Estimates for ideal, clean interfaces

ML-estimated r2SCAN+rVV10 gives hexagonal Zr(0001) deposited on C15 LuIr2(100) an ideal work of separation (W_sep) of 4.46 J/m2. ML-estimated r2SCAN+rVV10 gives P63/mmc C(0001) on P63/mmc Be(0001) an ideal work of separation (W_sep) of 0.36 J/m2. ML-estimated r2SCAN+rVV10 predicts that Fm-3m Ir(100) on Pnma Cs2S(001) (remark: this method failed a lab check: work of separation) has an ideal work of separation (W_sep) of 1.45 J/m2. ML-estimated r2SCAN+rVV10 gives hexagonal NbN(10-10) deposited on rutile RuO2(110) an ideal work of separation (W_sep) of 1.55 J/m2. ML-estimated r2SCAN+rVV10 gives tetragonal MoO2(100) deposited on hexagonal Dy(10-11) an ideal work of separation (W_sep) of 4.04 J/m2. ML-estimated r2SCAN+rVV10 predicts that CsCl-type HoHg(111) deposited on α-Ga(100) has an ideal work of separation (W_sep) of 2.19 J/m2. ML-estimated r2SCAN+rVV10 gives Pnma NiSi(111) on Fd-3m TiW(110) [bcc (110)] an ideal work of separation (W_sep) of 4.38 J/m2. ML-estimated r2SCAN+rVV10 gives hexagonal HfB2(11-20) deposited on trigonal Ta2C(10-10) an ideal work of separation (W_sep) of 5.13 J/m2. ML-estimated r2SCAN+rVV10 gives cubic GaSb(100) deposited on trigonal BaZnO2(10-12) an ideal work of separation (W_sep) of 1.25 J/m2. ML-estimated r2SCAN+rVV10 gives I4/mmm Th2N2Te(102) on Fm-3m BaO(100) an ideal work of separation (W_sep) of 0.8 J/m2. ML-estimated r2SCAN+rVV10 predicts that tetragonal W5Si3(101) deposited on tetragonal Sr3SiO5(110) (remark: this method failed a lab check: work of separation) has an ideal work of separation (W_sep) of 1.63 J/m2. ML-estimated r2SCAN+rVV10 predicts that L21 Co2FeAl(111) deposited on cubic Ba3SnO(111) has an ideal work of separation (W_sep) of 2.54 J/m2. ML-estimated r2SCAN+rVV10 predicts that P63/mmc AuSn(10-11) on Fm-3m Cu(100) has an ideal work of separation (W_sep) of 2.31 J/m2. ML-estimated r2SCAN+rVV10 predicts that trigonal CaCd2P2(0001) deposited on trigonal Ac2O3(0001) has an ideal work of separation (W_sep) of 1.24 J/m2. ML-estimated r2SCAN+rVV10 predicts that rhombohedral ZnPdF6(0001) deposited on rhombohedral In6WO12(0001) has an ideal work of separation (W_sep) of 0.64 J/m2. ML-estimated r2SCAN+rVV10 predicts that hexagonal YGa2(10-11) deposited on hexagonal Zr5Al3C(10-10) has an ideal work of separation (W_sep) of 2.42 J/m2. ML-estimated r2SCAN+rVV10 gives antifluorite Rh2P(100) deposited on cubic LaRu2(111) an ideal work of separation (W_sep) of 3.5 J/m2. ML-estimated r2SCAN+rVV10 predicts that cubic LaB6(111) deposited on C15 PrMg2(111) has an ideal work of separation (W_sep) of 2.23 J/m2. ML-estimated r2SCAN+rVV10 gives paraelectric BaAl2O4(0001) deposited on loellingite FeAs2(010) an ideal work of separation (W_sep) of 0.77 J/m2. ML-estimated r2SCAN+rVV10 gives trigonal TiTe2(0001) deposited on monoclinic Cu2SiS3(010) (remark: this method failed a lab check: work of separation) an ideal work of separation (W_sep) of 0.21 J/m2. ML-estimated r2SCAN+rVV10 gives Cmcm YSi(111) on P-43m Cu3TaS4(110) (remark: this method failed a lab check: work of separation) an ideal work of separation (W_sep) of 1.27 J/m2. ML-estimated r2SCAN+rVV10 predicts that δ-NbN(100) deposited on orthorhombic Ag3Sn(001) has an ideal work of separation (W_sep) of 1.29 J/m2. ML-estimated r2SCAN+rVV10 predicts that cubic MgAg(110) deposited on trigonal Sc2C(01-11) has an ideal work of separation (W_sep) of 1.69 J/m2. ML-estimated r2SCAN+rVV10 gives Ca(001) on AlF3(01−12) (rhombohedral trifluoride structure) (remark: this method failed a lab check: a work of adhesion's change between two substrates) a separation work of 1.09 J/m2. ML-estimated r2SCAN+rVV10 gives monoclinic Ni3Sn4(001) deposited on bcc Ta(100) an ideal work of separation (W_sep) of 3.48 J/m2. ML-estimated r2SCAN+rVV10 gives fcc Ag(110) deposited on tetragonal Ba2ZnN2(101) (remark: this method failed a lab check: work of separation) an ideal work of separation (W_sep) of 1.02 J/m2. ML-estimated r2SCAN+rVV10 gives hexagonal NbB2(10-11) deposited on D03 LaMg3(111) an ideal work of separation (W_sep) of 2.55 J/m2. ML-estimated r2SCAN+rVV10 gives cubic TiC(100) deposited on cubic HfRu(100) an ideal work of separation (W_sep) of 3.51 J/m2. ML-estimated r2SCAN+rVV10 predicts that tetragonal Ti4O5(001) deposited on SiO2(001) (I-42d) (remark: this method failed a lab check: work of separation) has an ideal work of separation (W_sep) of 2.07 J/m2. ML-estimated r2SCAN+rVV10 gives Ce(111)/LaGaO3(120) (remark: this method failed a lab check: a work of adhesion's change between two substrates) a separation work of 2.47 J/m2. ML-estimated r2SCAN+rVV10 predicts that fcc Cu(110) deposited on tetragonal Ni2B(211) has an ideal work of separation (W_sep) of 3.57 J/m2. ML-estimated r2SCAN+rVV10 gives P63/mcm Nb5N6(0001) on R-3c Ga2O3(0001) (remark: this method failed a lab check: work of separation) an ideal work of separation (W_sep) of 3.95 J/m2.